Pd3Pb2Te2 bilayer; ML-r2SCAN+rVV10 (remark: this method failed a lab check); ideal work of separation: 0.572 J m-2